Estimated by a model fitted to DFT

Crystal & Space group & System & Functional & Remark & Result \\
\hline
monoclinic HfO2 & P21/c & As on O's site next to F on O's site & ML-predicted HSE & shallow levels aren't counted & (3+/2+) thermodynamic transition level above the valence band edge 1.88 eV \\
wurtzite gallium nitride & - & F_N–Cr_i & estimated HSE & - & E_bind (energy cost of separating the pair) for (F_N–Cr_i)^{••••} from F_N^{••} + Cr_i^{••} -1.78 eV \\
zinc-blende cadmium telluride & - & Si_Cd–Fe_i & surrogate HSE & - & E_bind (energy cost of separating the pair) for Fermi energy at the conduction band edge 0.5 eV \\
quartz (silica) & No. 154 & Hf_Si–I_O & estimated HSE & shallow levels aren't counted & (+/0) thermodynamic transition level above the valence band edge 5.81 eV \\
4H-silicon carbide & - & pair made of carbon-site vanadium and a hydrogen interstitial & ML-predicted HSE & shallow levels aren't counted & acceptor ionization energy (0/-) 2.58 eV \\
monoclinic zirconia & No. 14 & Nb_Zr–Nb_Zr & surrogate HSE & - & E_bind (energy cost of separating the pair) for Fermi energy at mid-gap -0.08 eV \\
c-silicon & - & V_Si–Na_i & ML-HSE & - & E_bind (energy cost of separating the pair) for (V_Si–Na_i)^{•} from V_Si^{×} + Na_i^{•} 0.53 eV \\
BN & F-43m & Sc on B's site next to a vacancy of B & ML-estimated HSE & shallow levels aren't counted & acceptor ionization energy (0/-) 1.88 eV \\
beta-gallium oxide & No. 12 & Sn_Ga–N_i & estimated HSE & shallow levels aren't counted & (+/0) thermodynamic transition level above the valence band edge 2.21 eV \\